Crystal, Space group, Case, Functional, Frequency below which heat is carried (90%) [cm-1]
SrCa3(P2O7)2, "P21/c, No. 14", temperature: 300 K, ML-r2SCAN meta-GGA, 176